Machine-learning estimates, not calculations

4H-SiC, Mg on Si's site next to Sb on Si's site | surrogate HSE06 | charge-conserving binding energy for Mg_Si(-1) + Sb_Si(+1) → Mg_Si–Sb_Si(0): 0.48 eV
α-Al2O3, nearest-neighbor pair of a Fe_i interstitial and Be replacing an Al atom | surrogate HSE06 | binding energy of the pair in charge state -1: 0.46 eV
monoclinic HfO2 in P21/c, first-neighbour pair formed by the Sr_Hf substitutional defect and Co at an interstitial site | surrogate HSE06 (remark: shallow levels aren't counted) | thermodynamic -2/-3 level above the valence band: 5.45 eV
monoclinic ZrO2, nearest-neighbour pair of the N-on-O substitution and one Ba atom in place of a host Zr atom | ML-predicted HSE06 | binding energy for E_F pinned at the conduction band's bottom: -0.72 eV